Properties predicted by machine learning (not calculations):

crystal  theory  remark  interfacial work of separation [J m⁻²]
Pm-3m FeCo(110) on I41/a AgTcO4(001)  ML-r2SCAN+rVV10  this method failed a lab check  2.10
NiSi(001)/AlInAs₂(100) [zincblende (110)] stack  ML-r2SCAN+rVV10  this method failed a lab check  1.56
PtIn₂(110)/NdSF(001) stack  ML-r2SCAN+rVV10  this method failed a lab check  0.70
YH₂(111)/Ge(100) stack  ML-r2SCAN+rVV10  this method failed a lab check  1.79
Al(111)/Nb₂Se(100) stack  ML-r2SCAN+rVV10  this method failed a lab check  1.68
CaMg₂Bi₂(0001)/cubic C(111) stack  ML-r2SCAN+rVV10  this method failed a lab check  2.56
RbHoS₂(101̄4)/YCuS₂(100) stack  ML-r2SCAN+rVV10  this method failed a lab check  0.60
Er₂O₂Se(0001)/BaMoO₄(001) stack  ML-r2SCAN+rVV10  this method failed a lab check  1.09
bcc W(111)/InSb(111)A stack  ML-r2SCAN+rVV10  this method failed a lab check  3.04
Pnma Sb2S3(100) on F-43m BP(110)  ML-r2SCAN+rVV10  this method failed a lab check  0.76
SrBi₂O₄(100)/InGaO₃(0001) stack  ML-r2SCAN+rVV10  this method failed a lab check  0.52
hexagonal ZnS(101̄0) [4H polytype]/SnS₂(0001) stack  ML-r2SCAN+rVV10  this method failed a lab check  0.29
Pb(111)/SrSnO₃(001) stack, lattice match 2  ML-r2SCAN+rVV10  this method failed a lab check  0.86
P42/mbc SeO2(100) on Pm-3m LuPd(110)  ML-r2SCAN+rVV10  this method failed a lab check  4.08
MgAg(111)/Cu₃VS₄(100) stack  ML-r2SCAN+rVV10  this method failed a lab check  1.14
tetragonal HfO₂(001)/CdTe(100) stack  ML-r2SCAN+rVV10  this method failed a lab check  0.43
AlGaAs₂(112) [zincblende (110)]/Na₃Sb(0001) stack  ML-r2SCAN+rVV10  this method failed a lab check  0.43
Cu(100)/Li₂ZrF₆(101̄0) stack  ML-r2SCAN+rVV10  this method failed a lab check  0.32
trigonal SiO₂(101̄0)/Hf₂Te(001) stack  ML-r2SCAN+rVV10  this method failed a lab check  2.02
CuAlS₂(110)/Y₃Al₅O₁₂(110) stack  ML-r2SCAN+rVV10  this method failed a lab check  1.70
Na₂HgO₂(001)/Cu₂ZnSiTe₄(001) stack  ML-r2SCAN+rVV10  this method failed a lab check  0.57
LuVO₄(110)/Hf₅Al₃N(0001) stack  ML-r2SCAN+rVV10  this method failed a lab check  2.49
Ho(0001)/SrS(100) stack  ML-r2SCAN+rVV10  this method failed a lab check  0.90
SnS(100)/ThOSe(001) stack  ML-r2SCAN+rVV10  this method failed a lab check  0.34